formula, functional, remark, electron barrier from the first layer into the second [eV]
Al0.125Ga0.875As/Al0.25Ga0.75As0.625Sb0.375 on AlP(001), ML-HSE06 + spin-orbit coupling, this method failed a lab check, -0.14
AlAs/AlGaP (Al content 75%) heterojunction (substrate: GaAs(001)), ML-HSE06 + spin-orbit coupling, this method failed a lab check, -0.32
InGaAs (In content 81.25%)/Zn0.625Mg0.375S0.25Te0.75 heterojunction (substrate: GaAs0.1Sb0.9(110)), ML-HSE06 + spin-orbit coupling, this method failed a lab check, 1.27
CdTe/Hg0.1875Cd0.8125Se0.25Te0.75 heterojunction (substrate: Zn0.125Cd0.875Te(001)), ML-HSE06 + spin-orbit coupling, this method failed a lab check, -0.47
AlAsSb (Sb content 87.5%)/Hg0.125Mg0.875S0.25Se0.4375Te0.3125 heterojunction (substrate: GaSb(110)), ML-HSE06 + spin-orbit coupling, this method failed a lab check, -0.68
InP/ZnSeTe (Te content 93.75%) heterojunction (substrate: GaSb(001)), ML-HSE06 + spin-orbit coupling, this method failed a lab check, 1.02
In0.4375Ga0.5625P/Al0.875Ga0.125As on InP(001), ML-HSE06 + spin-orbit coupling, this method failed a lab check, 0.15
SiGe (Ge content 62.5%)/Ge heterojunction (substrate: Si0.03Ge0.97(001)), ML-HSE06 + spin-orbit coupling, this method failed a lab check, 0.21